| formula | theory | remark | hole barrier from the first layer into the second [eV] |
|---|---|---|---|
| GaSb/In0.125Al0.875Sb on GaSb(001) | ML-HSE06 + spin-orbit coupling | this method failed a lab check | 0.3 |
| In0.25Al0.75As0.375Sb0.625–AlAs0.25Sb0.75 heterointerface, (001) orientation, at the in-plane lattice constant of InAs | ML-HSE06 + spin-orbit coupling | this method failed a lab check | 0.0 |
| InAs0.5Sb0.5/In0.5Al0.5As on InP(110) | ML-HSE06 + spin-orbit coupling | this method failed a lab check | 1.1 |
| AlAs0.3125P0.6875/In0.5Ga0.5P on GaAs(001) | ML-HSE06 + spin-orbit coupling | this method failed a lab check | -0.3 |